These calculated values have been blurred a little, so none is exact.

The approximate r2SCAN+rVV10 with HSE06 band edges prediction for the barrier height for holes going from Mo₀.₇₅W₀.₂₅Te₂ to WSeS of 1L-WSeS/1L-Mo₀.₇₅W₀.₂₅Te₂ (remark: this method failed a lab check: barrier for holes) is 1.04 eV.
This section concerns the Ti (10-10)/PdSe₂ monolayer junction (remark: the sheet didn't stay whole), whose rigid work of separation in approximate r2SCAN+rVV10 is about 5.87 J m-2.
With exchange and correlation described by approximate PBE0, the complex binding energy (> 0 is attractive) for La_{Hf} (q = -1) + Nb_{Hf} (q = -1) -> (La_{Hf}–Nb_{Hf}) (q = -2) for La on Hf's site next to Nb on Hf's site in monoclinic HfO2 (P21/c) is -0.3 eV.
The barrier height for electrons going from Bi₂Te₂S to MgCl₂ for 1L-MgCl₂/1L-Bi₂Te₂S, according to approximate r2SCAN+rVV10 with HSE06 band edges, is about 3.0 eV.
